Machine-learning estimates, not calculations

Crystal  Theory  Work of separation [J/m²]
Pm-3m SrHg(100) on Cmcm BaPd(010)  ML-r2SCAN+rVV10  1.07